Estimates, from a fitted model

ML-estimated ionization energy [eV]:
AlCs3Sb2, 2.13
CuCNO, 6.33
RbBeCl3, 8.21
Ba2Na2HoSbAs2, 2.87
Ag3BiS3, 5.38
K3Sc2Cl9, 7.85
CaMg2P2, 4.58
Cs3HoCl6, 7.13